Crystal  Space group  Method  Estimated band gap [eV]
rhombohedral Ra7BaTe4Se4  R-3, No. 148  ML-HSE06  2.73
monoclinic Rb12GaGe4VS18  Cm, No. 8  ML-HSE06  2.34
hexagonal MgGeN2  P-6, No. 174  ML-GW (G0W0@r²SCAN)  3.85
Sc2Te  P4/nmm  ML-HSE06  0.00